# Neural-network predictions for materials that may not exist

ML-HSE06 run on YVO4 (space group I41/amd), Zr on Y's site (remark: further charges may be stable) finished: (0/+1) level relative to the valence band maximum = 3.7 eV
ML-r²SCANh run on NaMg6GaO8 (space group P4/mmm) finished: static dielectric constant = 12
ML-r²SCAN+rVV10 run on amorphous Ca38N22H35Si5 at 2.801 g/cm³ (remark: a learned potential made the glass) finished: formation energy E_f = -0.7 eV per atom
an ML model of a dielectric-dependent hybrid with spin–orbit coupling run on PbTi0.25Ge0.75O3/BiAl0.25Sc0.75O3 interface, (001) orientation, at the in-plane lattice constant of SrTiO3 (remark: this method failed a lab check) finished: conduction band offset of BiAl0.25Sc0.75O3 with respect to PbTi0.25Ge0.75O3 = 0.8 eV
ML-r2SCAN run on Fe3Ir2Al3 (space group R3m, No. 160), (11-20) face finished: r²SCAN ΔE_ads(N) = -0.8 eV
ML-HSE06 run on N17H14FeO3 (space group P-1, No. 2) finished: estimated band gap = 3.1 eV
ML-r²SCAN+rVV10 run on monolayer TiS3 on VN(100) finished: work of separation without relaxation = 0.8 J m⁻²
ML-r2SCAN run on Tb5AsTe5 (space group C2/m, No. 12) finished: bulk resistivity at room temperature = 35 μΩ·cm
ML-r²SCAN+rVV10 run on Cs4ZnSb2 (space group R-3m, No. 166) finished: G-modulus = 4.4 GPa
ML-r2SCAN run on Ba2Sr2Ca2LaRh (space group P63/mmc, No. 194) finished: G-modulus = 8 GPa
ML-r2SCAN run on Na2TiMo3O12 (space group C2) finished: high-frequency dielectric constant ε_∞ (r2SCAN) = 4.0
ML-HSE06 run on Cu4Bi3Pb3O15 (space group P21, No. 4) finished: estimated band gap = 0.5 eV
ML-r²SCAN+rVV10 run on UPa3Sn4 (space group P4/mmm), (001) surface finished: γ_surf = 1.4 J m⁻²
ML-HSE06 with spin-orbit coupling where it matters, over all directions run on ZnAlAsSe (space group R3m, No. 160) finished: electron band mass = 0.17 m_e
ML-RPBE run on Y3AlO (space group Pm-3m, No. 221), (110) face finished: energy of hydrogen adsorption with the revised Perdew–Burke–Ernzerhof (RPBE) functional = -0.9 eV
ML-r2SCAN run on Co0.72B0.17Si0.11 metallic glass (remark: a learned potential made the glass) finished: density (d) = 7.9 g cm⁻³
ML-r²SCAN+rVV10 run on In4Sn2Se10S5 (space group R3, No. 146) finished: estimated band gap = 0.8 eV
ML-RPBE run on Ho2Sc9Cd3MoC5 (space group P42/mnm, No. 136), (110) face finished: energy of hydrogen adsorption with the revised Perdew–Burke–Ernzerhof (RPBE) functional = -1.0 eV
ML-r2SCAN run on amorphous SiO2/HfO2 with an oxide layer of 50% Nd and 50% Sc (remark: a learned potential made the glass; this method failed a lab check; the HfO2 is largely crystalline) finished: threshold voltage shift = -0.38 V
ML-r²SCAN+U run on Mg4CoO5 (space group I4/m, No. 87) finished: incompressibility = 172 GPa
ML-r2SCAN run on amorphous SiO2/HfO2 stack with a layer of yttrium oxide at a cation areal density of 10.9×10¹⁴ cm⁻² (remark: a learned potential made the glass; this method failed a lab check; the HfO2 is largely crystalline) finished: threshold voltage shift = -0.39 V
ML-r2SCAN run on Al2ZnCu6Bi2Se10 (space group P-1, No. 2) finished: high-frequency dielectric constant ε_∞ (r2SCAN) = 11
ML-r2SCAN run on CaMg6Nb4Rh2O20 (space group I4/mmm, No. 139) finished: incompressibility = 188 GPa
ML-r²SCAN with HSE06's shift run on a-Si0.7Te0.16Se0.14 (remark: a learned potential made the glass; this method failed a lab check) finished: estimated E_g (Tauc) = 1.2 eV